Predictions of a model fitted to DFT for real and hypothetical materials (not calculations)

Compound & Symmetry & System & Functional & Result \\
\hline
CsVOF4 & C2 & - & ML-r²SCAN+rVV10 & hole mass 14.7 m_e \\
Pb3Ra2O8 & C2/m, monoclinic & - & ML-r²SCAN+U & hole mass 3.4 m_e \\
CsLi4NbO5 & P-1 & - & ML-r2SCAN meta-GGA & hole mass 4.2 m_e \\
Cu4AlP5S15 & R3, rhombohedral & - & ML-HSE06 with spin-orbit coupling where it matters, averaged at 300 K & mean hole mass in HSE06 2.00 mₑ \\
Ca9Mg3CdBi2Se16 & C2 & - & ML-r2SCAN meta-GGA & hole mass 0.99 m_e \\
Ga5In12Al8N25 & Cmc2_1, orthorhombic & - & ML-r2SCAN meta-GGA & hole mass 1.83 m_e \\
K3Bi3PuO8 & R-3m & - & ML-r2SCAN meta-GGA & hole mass 7.2 m_e \\
Nd2CuSi2O8 & Cm & - & ML-r2SCAN meta-GGA & hole mass 12.3 m_e \\
TiRbTe2S & C2/m, monoclinic & - & ML-r²SCAN+rVV10 & hole mass 0.63 m_e \\
Na3Cr3Te9Mo2Se & Pmc21 & - & ML-r²SCAN, averaged at 300 K, over all directions & mean hole mass 1.28 mₑ \\
FeGa3V2MgO10 & P4_1, tetragonal & - & ML-r²SCAN+U & hole mass 16.5 m_e \\
SnGeIF3 & P-1, triclinic & - & ML-r²SCAN+rVV10 & hole mass 1.09 m_e \\
C10H8CdCl2N2 & P1 & - & ML-r²SCAN+rVV10 & hole mass 4.5 m_e \\
Pu3MgRb2O12 & P-3m1, trigonal & - & ML-r2SCAN meta-GGA & hole mass 10.8 m_e \\
Pb2LiB5O10 & P2_1/m, monoclinic & - & ML-r2SCAN meta-GGA & hole mass 2.85 m_e \\
W2AuBiO8 & C2/m, monoclinic & - & ML-r2SCAN meta-GGA & hole mass 2.93 m_e \\
AlBe2KF8 & R-3m, rhombohedral & - & ML-r2SCAN meta-GGA & hole mass 12.3 m_e \\
SmSbO4 & I41/amd & - & ML-r2SCAN meta-GGA & hole mass 3.5 m_e \\
Bi2Sn6ZnZrO14 & P2_1, monoclinic & - & ML-r²SCAN+rVV10 & hole mass 1.92 m_e \\
MgSrGeS4 & P2_1/m, monoclinic & - & ML-r²SCAN+rVV10 & hole mass 0.98 m_e \\
Ba3CTh2N6 & C2/m, monoclinic & - & ML-r2SCAN meta-GGA & hole mass 1.06 m_e \\
AuBiO3 & P2_1/m, monoclinic & - & ML-r2SCAN meta-GGA & hole mass 1.50 m_e \\
MnNaKO2 & C2/m, monoclinic & - & ML-r²SCAN+U & hole mass 12.1 m_e \\
BeSbAs & Aea2 & carriers: holes & ML-HSE06 with spin-orbit coupling where it matters, averaged at 300 K, over all directions & mean hole mass in HSE06 0.224 mₑ \\
CuCsPoTe2Se & P-1, triclinic & - & ML-r²SCAN+rVV10 & hole mass 0.91 m_e \\
SrCr2O4 & Fd-3m & - & ML-r²SCAN+U & hole mass 6.1 m_e \\
B2TeSeF2 & P-1, triclinic & - & ML-r²SCAN+rVV10 & hole mass 0.56 m_e \\
KGaSe2O6 & Pnma, orthorhombic & - & ML-r2SCAN meta-GGA & hole mass 3.8 m_e \\
AuAg3Te2 & I4_132, cubic & - & ML-r2SCAN meta-GGA & hole mass 0.68 m_e \\
Hf2Cu2H9F3 & C2/m & - & ML-r2SCAN meta-GGA & hole mass 0.81 m_e \\
TaLuSr2O6 & Fm-3m, cubic & - & ML-r2SCAN meta-GGA & hole mass 1.80 m_e \\
Ca7SrSb8S16F8 & Cm, monoclinic & - & ML-r2SCAN meta-GGA & hole mass 0.58 m_e \\